Approximate values from a learned model for known or invented materials (not calculations)

Formula	Space group	Functional	E_f [eV atom⁻¹]
Ga3Cr2Ba(PO4)6	P-3m1	ML-r2SCAN+U	-2.49
As3GaBi2Te2Se4	P-3m1, #164	ML-r2SCANh	-0.24